{"formula": "BaAg5(11-21) on ErPt(110) [Pm-3m]", "xc": "ML-r2SCAN+rVV10", "remark": "this method failed a lab check", "interfacial work of separation [J m-2]": 1.8}
{"formula": "HfRhAg", "sg": "Cmcm, #63", "xc": "ML-r²SCAN", "plasma frequency [eV]": 4.1}